* MgAg4Mn8 (Pmm2): ML-DFT (r2SCAN) solar absorptance of an opaque sample 39.8 %
* W$_{4}$Ir$_{5}$Ga (#123): ML-DFT (r2SCAN) solar absorptance of an opaque sample 38.8 %
* InSiAuSe$_{2}$ (#11): ML-r2SCAN+rVV10 solar absorptance of an opaque sample 58.7 %
* CaAgAs (#186): ML-DFT (r2SCAN) solar absorptance of an opaque sample 59.1 %
* Cu$_{4}$Au$_{5}$Zn (#123): ML-DFT (r2SCAN) solar absorptance of an opaque sample 18.3 %
* LaNiPdAl (#164): ML-DFT (r2SCAN) solar absorptance of an opaque sample 40.0 %
* ScRhIn$_{2}$ (#63): ML-DFT (r2SCAN) solar absorptance of an opaque sample 43.7 %
* Cd$_{6}$Rh$_{5}$ (#71): ML-DFT (r2SCAN) solar absorptance of an opaque sample 39.4 %
* LaNi$_{4}$In$_{6}$ (#102): ML-DFT (r2SCAN) solar absorptance of an opaque sample 41.9 %
* SnNbAl$_{11}$ (#12): ML-DFT (r2SCAN) solar absorptance of an opaque sample 23.8 %
* Ba$_{9}$Sr$_{2}$Y$_{6}$Te$_{17}$Se (#21): ML-r2SCAN+rVV10 solar absorptance of an opaque sample 76.5 %
* Ca$_{2}$Cu$_{2}$Ge$_{3}$ (#63): ML-DFT (r2SCAN) solar absorptance of an opaque sample 52.7 %
* ZnSn2Si9 (P4/mmm): ML-DFT (r2SCAN) solar absorptance of an opaque sample 52.3 %
* SrAl$_{3}$B (#47): ML-DFT (r2SCAN) solar absorptance of an opaque sample 43.8 %
* Nb$_{9}$In$_{14}$Re$_{9}$ (#221): ML-DFT (r2SCAN) solar absorptance of an opaque sample 41.0 %
* AuSn$_{4}$As$_{3}$ (#160): ML-r2SCAN+rVV10 solar absorptance of an opaque sample 56.7 %